Calculated results with some random noise added

compound; symmetry; system; method; result
monoclinic HfO2; -; complex of Ca at a Hf site and substitutional Ca on the Hf sublattice; approximate HSE06; complex binding energy for total charge -4 -0.68 eV
silicon; -; one O atom in an interstitial position next to one Ge atom in place of a host Si atom; approximate HSE06; binding energy of the neutral pair 0.01 eV
α-GaN; -; Li_Ga-Sc_Ga complex; approximate HSE06; binding energy for Li_Ga(-1) + Sc_Ga(0) → Li_Ga–Sc_Ga(-1) -0.19 eV
HfZrO4; Pc; F on O's site next to W on Hf's site, an ordered alloy; approximate HSE06; binding energy (positive if they attract) (Fermi level at mid-gap) -0.54 eV